Machine-learning estimates, not calculations

| formula | theory | remark | work of separation [J/m²] |
|---|---|---|---|
| orthorhombic CaBr₂ (110)/tetragonal SnO₂ (100) | surrogate r2SCAN+rVV10 | - | 0.8 |
| Fm-3m Au(110) on P63/mmc Ti3Al(10-10) | surrogate r2SCAN+rVV10 | - | 3.9 |
| I4/mcm Cr5B3(112) on R-3m CdCN2(11-20) | surrogate r2SCAN+rVV10 | this method failed a lab check: work of separation | 2.1 |
| cubic ZrRu (110)/orthorhombic YAlO₃ (001) | surrogate r2SCAN+rVV10 | this method failed a lab check: work of separation | 1.9 |
| cubic YRh₂ (111)/cubic PbTe (111) | surrogate r2SCAN+rVV10 | this method failed a lab check: work of separation | 2.5 |
| cubic PdAs₂ (100)/cubic YRh₂ (100) | surrogate r2SCAN+rVV10 | - | 2.7 |
| orthorhombic Pd₇Se₄ (010)/cubic K (100) | surrogate r2SCAN+rVV10 | - | 1.4 |
| tetragonal MgF₂ (110)/trigonal Te (10-10) | surrogate r2SCAN+rVV10 | - | 0.2 |
| rhombohedral Ba₃Nb₂O₈ (0001)/hexagonal Ba₄Ta₂O₉ (0001) | surrogate r2SCAN+rVV10 | - | 1.2 |
| P4/nmm TaMoN(001) on Pnma IrSi(101) | surrogate r2SCAN+rVV10 | - | 1.8 |
| cubic Na (110)/hexagonal NiAs (10-10) | surrogate r2SCAN+rVV10 | - | 1.5 |
| tetragonal Ni₃P (110)/cubic ZrRh₃ (100) | surrogate r2SCAN+rVV10 | - | 3.7 |
| orthorhombic Co₂Si (001)/orthorhombic ZrPtGe (101) | surrogate r2SCAN+rVV10 | - | 3.5 |
| cubic Nb₃Au (100)/cubic Sr₃SnO (100) | surrogate r2SCAN+rVV10 | - | 2.5 |
| hexagonal Zr₅Al₃C (10-10)/tetragonal BaSrTi₂O₆ (100) [perovskite (110)] | surrogate r2SCAN+rVV10 | this method failed a lab check: work of separation | 2.1 |
| cubic ThP (100)/tetragonal ZnSb₂O₆ (100) | surrogate r2SCAN+rVV10 | this method failed a lab check: work of separation | 3.1 |
| cubic Ta (110)/triclinic Ca₂V₂O₇ (101) | surrogate r2SCAN+rVV10 | this method failed a lab check: work of separation | 1.6 |
| monoclinic MoO₂ (10-1)/hexagonal NiAs (10-10) | surrogate r2SCAN+rVV10 | - | 0.9 |
| cubic PrCd (111)/cubic V (111) | surrogate r2SCAN+rVV10 | - | 2.9 |
| tetragonal Ta₂Si (112)/cubic YbHg (111) | surrogate r2SCAN+rVV10 | - | 2.5 |
| cubic LaCd (100)/tetragonal TaNi₂ (112) | surrogate r2SCAN+rVV10 | - | 3.4 |
| hexagonal Ni₃N (10-11)/tetragonal MgGeP₂ (001) | surrogate r2SCAN+rVV10 | this method failed a lab check: work of separation | 3.5 |
| cubic RbBr (100)/cubic Ca₃PN (100) | surrogate r2SCAN+rVV10 | - | 0.4 |
| film of Ca (111) on Mo-terminated Mo₃Si (110) | surrogate r2SCAN+rVV10 | this method has passed no lab check, and failed one on pairs that react | 2.3 |